Machine-learning estimates, not calculations

w-AlN, Mn on the Al site next to O substituting for N
functional: ML-predicted HSE06
remark: shallow levels aren't counted
E(-1/-2) − E_VBM: 5.53 eV

β-silicon nitride (space group P63/m), hafnium at the silicon position adjacent to the vanadium interstitial
functional: ML-predicted HSE06
remark: shallow levels aren't counted
(+/0) CTL above the VBM: 3.3 eV

zinc-blende AlAs (space group F-43m), extra C atom between lattice sites and Si at a site normally held by Al side by side
functional: ML-predicted HSE06
remark: shallow levels aren't counted
ε(+1/0) − E_V: 0.97 eV

zinc-blende ZnSe (space group F-43m), Be_Zn-O_i complex
functional: estimated HSE06
remark: shallow levels aren't counted
thermodynamic +1/0 level above the valence band: 0.08 eV

monoclinic HfO2, Lu on the Hf site next to an extra, interstitial Co atom
functional: estimated HSE06
remark: shallow levels aren't counted
transition level above valence band (+1/0): 3.04 eV

sinoite (Si2N2O), Hf_Si-Cu_i complex
functional: surrogate HSE06
remark: shallow levels aren't counted
E(-1/-3) − E_VBM: 6.55 eV

diamond cubic Si (space group Fd-3m), Zn_Si-Be_i complex
functional: surrogate HSE06
remark: shallow levels aren't counted
thermodynamic charge transition level (+1/0) from the valence band: 0.06 eV

bixbyite In2O3 (space group Ia-3), N on O's site next to Ti on In's site
functional: ML-HSE06
remark: shallow levels aren't counted
ε(+3/+2) referenced to the valence band edge: 1.17 eV

ceria (CeO2), B_Ce-O_i complex
functional: estimated HSE06
remark: shallow levels aren't counted
+3/+1 ionization level above the VBM: 0.76 eV

θ-Al2O3, S on the O sublattice paired with Zn at a site normally held by Al at nearest-neighbour distance
functional: ML-predicted HSE06
remark: shallow levels aren't counted
position of the +3/+1 level above the VBM: 0.98 eV

diamond, nearest-neighbour configuration of a single S atom replacing C and Li at an interstitial site
functional: ML-HSE06
remark: shallow levels aren't counted
transition level above valence band (+3/+2): 0.65 eV

β-Ga2O3, C interstitial with a single La atom replacing Ga as its nearest neighbour
functional: ML-HSE06
remark: shallow levels aren't counted
+2/+1 thermodynamic level (from VBM): 2.36 eV

monoclinic ZrO2, Si on O's site next to Zn on Zr's site
functional: estimated HSE06
remark: shallow levels aren't counted
transition level above valence band (+4/+2): 2.47 eV

InGaZnO4 (space group P2/m), Si on In's site next to interstitial vanadium (V, which isn't a vacancy), an ordered alloy
functional: ML-estimated DFT-HSE06
remark: shallow levels aren't counted
transition level above valence band (+2/+1): 2.58 eV

2H-WS2 (space group P63/mmc), complex of P substituting for S and a V_S vacancy
functional: ML-predicted HSE06
remark: shallow levels aren't counted
transition level above valence band (0/-1): 0.27 eV

hexagonal La2O3 (space group P-3m1), substitutional Ni on the La site and an extra Na atom between lattice sites on neighbouring sites
functional: estimated HSE06
remark: shallow levels aren't counted
energy of the 0/-1 transition above the valence band top: 3.94 eV